According to ML-HSE06 on a learned potential's paths, migration of the zirconium interstitial in ZrInCuSe$_{3}$ [No. 11] (ion charge: 1, path: the easiest) has a migration barrier of 1.30 eV. At the ML-DFT-r2SCAN level, a ReSi$_{3}$ gate on amorphous HfSiO$_{4}$ (remark: a learned potential made the glass) shows a unrelaxed work of separation of 0.92 J/m². At the ML model of a dielectric-dependent hybrid + spin-orbit coupling level, the KNb$_{x}$Sb$_{1-x}$O$_{3}$ (x = 0.75)–LaAl$_{x}$Sc$_{1-x}$O$_{3}$ (x = 0.25) heterointerface on KTaO$_{3}$(001) (remark: this method failed a lab check) shows an electron barrier from the first layer into the second of 3.30 eV. According to ML-DFT-HSE06, a v$_{\mathrm{O}}$ center in MgGeS$_{3}$O$_{12}$ [No. 161] (remark: further charges may be stable) has a transition level above valence band (+1/0) of 1.56 eV. According to ML-r2SCAN+U, InPtFeO$_{5}$(102) surface [No. 4] has an ionization potential of 6.01 eV. According to ML-DFT-HSE06, TlK$_{3}$Sb$_{2}$(111) surface [No. 14] (from the bulk band edges) has an ionization potential of 3.01 eV. According to ML-r2SCAN+rVV10 with HSE06 band edges, the α-cristobalite-structured SiO$_{2}$ (001)/Na (110) interface has an electron barrier of 2.27 eV. At the ML-r2SCAN with HSE06's shift level, In$_{12}$Sb$_{88}$ glass (remark: a learned potential made the glass; this method failed a lab check) shows an estimated Tauc gap of 0.31 eV. At the ML-DFT-r2SCAN level, BaSiTeO$_{6}$ [No. 149] (remark: without LO-TO splitting) shows a top optical phonon of 767 cm⁻¹. According to ML-r2SCAN+rVV10 with HSE06 band edges, a Co$_{\mathrm{Ga}}$ center in GaCd$_{2}$AgSe$_{4}$ [No. 121] (remark: further charges may be stable) has a transition level above valence band (0/-1) of 0.63 eV. According to ML-DFT-r2SCAN, an isolated Ag solute atom in bcc chromium metal has a heat of solution from its element of 1.91 eV. According to ML-r2SCAN+rVV10 with HSE06 band edges, InAs (110) (F$\bar{4}$3m) grown on AgAlS$_{2}$ (110) (I$\bar{4}$2d) has a valence offset (film less substrate) of 1.24 eV.